Rough figures, taken from calculations and perturbed at random

approximate r2SCAN meta-GGA predicts that platinum interstitial migration in rhombohedral yttrium oxyfluoride (space group R$\bar{3}$m, rhombohedral) (net charge 0) has a barrier to migration along the (0 0 1) plane of 1.28 eV.
approximate r2SCAN meta-GGA predicts that In migration by the interstitial mechanism in ZnTe (space group F-43m) (zinc-blende, charge +1) (remark: The lowest form's or the saddle's largest moves, in the smaller cell and then in HSE06, add up to over 0.8 Å, so HSE06's value is less sure) has an energy barrier for three-dimensional migration of 0.76 eV.
approximate HSE06 hybrid DFT gives helium interstitial migration in 3C-silicon carbide (space group F$\bar{4}$3m, cubic) (net charge 0) an energy barrier for three-dimensional migration of 1.57 eV.